Surrogate-model predictions for real and hypothetical materials:

We ran ML-DFT (r2SCAN) on amorphous SiO2/HfO2 with an oxide layer of 50% Y and 50% Sc (remark: a learned potential made the glass; this method failed a lab check; the HfO2 is largely crystalline) and found that its ΔVt is -0.266 V.